{"formula": "LaP3O9", "sg": "P4/nmm", "xc": "ML-HSE06", "electronic permittivity": 2.51}
{"formula": "Al4V4Pt3Au", "sg": "Cm", "xc": "ML-HSE06", "electronic permittivity": 19.1}
{"formula": "Sm3In4Mo2Se6S7", "sg": "Pnnm", "xc": "ML-r2SCAN", "electronic permittivity by r2SCAN": 9.4}
{"formula": "Rb2SnSe2Te", "sg": "Cmc21", "xc": "ML-r2SCAN and r2SCAN+rVV10", "electronic permittivity": 4.72}
{"formula": "MgGa3SnP5", "sg": "P21", "xc": "ML-r2SCAN", "electronic permittivity by r2SCAN": 9.0}
{"formula": "Sr2GaGe15N21", "sg": "I-42d", "xc": "ML-r2SCAN", "electronic permittivity": 5.25}
{"formula": "BaAg2SiSe4", "sg": "I222", "xc": "ML-r2SCAN", "electronic permittivity by r2SCAN": 6.55}
{"formula": "Sr10CuTcNi2O16", "sg": "P1", "xc": "ML-HSE06", "electronic permittivity": 4.09}
{"formula": "Sc3TaS4O2", "sg": "Fdd2", "xc": "ML-HSE06", "electronic permittivity": 8.9}
{"formula": "SrPF7", "sg": "Pa-3", "xc": "ML-r2SCAN0", "electronic permittivity": 1.96}
{"formula": "In2Ac4O6Te3", "sg": "Fmmm", "xc": "ML-r2SCAN", "electronic permittivity by r2SCAN": 6.40}
{"formula": "Cs3CaMg3AlF14", "sg": "I41/a", "xc": "ML-r2SCAN", "electronic permittivity": 2.11}